Estimates, from a fitted model

For each compound: ML-estimated E_g [eV]; ML-estimated T_m [kelvin]; ML-estimated Debye temperature [kelvins]; ML-estimated bulk modulus [GPa]; ML-estimated volume per atom V₀ [Å³ per atom]
BiOsSe is 0.29 1488 284 121 20.9
K₄Ag₉(SnS₃)₄ is 1.9 894 171 26.9 24.7
La4InSb0.4As0.6S9 is 2.2 1479 269 56 24.4
NaAuO2 is 1.7 1079 280 67 13.10
Zn₀.₈₃S₀.₇Ga₀.₁₇As₀.₃ is 2.3 1618 329 72 20.5
monoclinic K₃P₂AsS₁₁ (Cc) is 2.6 690 209 14.6 25.8
Al₄Ge₃ is 0.79 871 376 72 20.2
Ba₂ScCrO₆ is 1.4 2185 485 149 13.40